Q: What does ML-DFT-r2SCAN give for HfGa3Ni4 (Pmmm)?
A: The interband ε_2 at 5 eV is 10.9.